{"compound": "Ca5Au3/Ge(110) interface", "method": "ML-r2SCAN", "interfacial energy per unit area (γ_int) [J m⁻²]": -0.16}
{"compound": "BaMgAsF", "space_group": "P4/nmm", "system": "(101) surface", "method": "ML-r2SCAN", "specific surface energy [J m⁻²]": 0.68}
{"compound": "ordered Hg0.75Cd0.25S", "space_group": "I-42m", "system": "S_Cd, in the growth that favours it most", "method": "ML-r2SCAN+rVV10 with HSE06 band edges", "remark": "further charges may be stable", "energy of defect formation with the Fermi level at the gap centre [eV]": 1.41}
{"compound": "Ni3ZrS3", "space_group": "R-3", "method": "ML-r2SCAN", "ΔH_f [eV/atom]": -0.84}
{"compound": "Rb2K3TlF6", "space_group": "P21", "method": "ML-r2SCAN", "hole mass [m0]": 4.9}
{"compound": "ZrC on AlGaSb2(001)", "method": "ML-r2SCAN", "interfacial energy per unit area (γ_int) [J m⁻²]": 0.78}
{"compound": "TaNbO5", "space_group": "P21/c", "method": "ML-r2SCAN", "hole mass [m0]": 3.8}
{"compound": "TiPt3/ZnO(10-10) interface", "method": "ML-r2SCAN with HSE06 band edges", "remark": "this method failed a lab check", "electron barrier height [eV]": -0.08}
{"compound": "Gd4Sb4Rh3", "space_group": "P6/mmm", "method": "ML-r2SCAN", "ΔH_f [eV/atom]": -1.07}
{"compound": "amorphous Fe63Co24Y13 alloy", "method": "ML-r2SCAN", "remark": "a learned potential made the glass", "ρ [g/cc]": 7.16}
{"compound": "ZrNbPd6", "space_group": "P4/mmm", "method": "ML-r2SCAN", "remark": "without LO-TO splitting", "maximum zone-center phonon frequency (no LO-TO splitting) [cm-1]": 212}
{"compound": "Mg3ZrRh8C4", "space_group": "P4/mmm", "method": "ML-r2SCAN", "plasma frequency [eV]": 3.23}
{"compound": "Ca2MgBr4Cl2", "space_group": "C2/m", "method": "ML-HSE06", "estimated band gap [eV]": 5.63}
{"compound": "CoGe2(111) deposited on BeTe(100), lattice match 2", "method": "ML-r2SCAN+rVV10", "remark": "this method failed a lab check", "work of interfacial separation [J m⁻²]": 1.14}
{"compound": "InAlTe3", "space_group": "Cc", "system": "Tl_In", "method": "ML-HSE06", "remark": "further charges may be stable", "(0/-1) level relative to the valence band maximum [eV]": 0.81}
{"compound": "Al12O17", "space_group": "P21/m", "system": "(10-2) facet", "method": "ML-r2SCAN", "adsorption energy of CO calculated with the r²SCAN functional [eV]": -1.10}
{"compound": "Nb2Ru4ZnSn", "space_group": "Fd-3m", "system": "(210) facet", "method": "ML-r2SCAN", "specific surface energy [J m⁻²]": 2.70}
{"compound": "CdTe(110) deposited on Zn2SnO4(010) [spinel (110)]", "method": "ML-r2SCAN+rVV10", "remark": "this method failed a lab check", "work of interfacial separation [J m⁻²]": 1.03}
{"compound": "CeZr34C18N18", "space_group": "R3m", "method": "ML-r2SCAN", "shear modulus G [GPa]": 173}
{"compound": "ZrB12/ZnTe(001) interface", "method": "ML-r2SCAN with HSE06 band edges", "remark": "this method failed a lab check", "electron barrier height [eV]": 0.97}
{"compound": "Ta4FeGa", "space_group": "P3m1", "system": "neutral V_Fe, Fe-rich", "method": "ML-r2SCAN", "E_f [eV]": 2.23}
{"compound": "InGaP (In content 18.75%)/GaAsP (P content 31.25%) interface on GaAs(001)", "method": "ML-HSE06+SOC", "remark": "this method failed a lab check", "valence band offset (first layer relative to the second layer) [eV]": -0.27}
{"compound": "ScCoZn", "space_group": "Cmcm", "method": "ML-r2SCAN", "ΔH_f [eV/atom]": -0.28}
{"compound": "Ga4HgTe3P4S4", "space_group": "P-421m", "system": "Te_P, in the growth that favours it most", "method": "ML-r2SCAN with HSE06 band edges", "remark": "further charges may be stable", "energy of defect formation with the Fermi level at the gap centre [eV]": 0.87}